Neural-network predictions (not simulated directly)

## CsCu2Se2 in I4/mmm
ML-DFT-HSE06 results
predicted bandgap: 0.0 eV

## Ta6Ga5Mo9 in Pmn21, no. 31, (120)-oriented surface
ML-RPBE results
O adsorption energy (RPBE): -2.0 eV

## BaNaCaInAsF11 in P42nm, no. 102
ML-DFT-r2SCAN results
remark: without LO-TO splitting
highest Γ-point phonon frequency: 555 cm⁻¹

## Pt2GaSi3 in P6222, no. 180
ML-DFT-r2SCAN results
ΔEf: -0.5 eV atom⁻¹

## CaLaGa3S7 in P21, Cl on S's site
ML-DD-RSH-CAM results
remark: further charges may be stable
(1+/0) CTL above the VBM: 3.2 eV

## KF(100) [Fm-3m] on top of Ta3N5(001) [Cmcm]
ML-r2SCAN+rVV10 results
remark: this method failed a lab check
ideal work of separation: 1.0 J/m2

## La3MgC4 in C2/m, no. 12
ML-DFT-r2SCAN results
free-carrier plasma frequency: 3.0 eV

## interface of Mg0.375Cd0.1875Zn0.4375O with AlN, strained to ZnO (10−10)
ML-HSE06+SOC results
remark: this method failed a lab check
conduction band offset ΔEc (positive if lower in Mg0.375Cd0.1875Zn0.4375O): 1.4 eV

## La6Rh2IrTe3 in C2/m, no. 12
ML-r2SCAN+rVV10 results
incompressibility: 62 GPa

## interface between W(110) and polar orthorhombic hafnia-structured ZrO2(100)
ML-r2SCAN+rVV10 with HSE06 band edges results
φBn: 1.5 eV

## TiNi2Ga on GaN(10-10)
ML-r2SCAN with HSE06 band edges results
remark: this method failed a lab check
φBn: 0.7 eV

## Sr4SnGe in Pnma, no. 62, 300 K
ML-DFT-r2SCAN results
isotopically pure lattice thermal conductivity: 0.9 W/m·K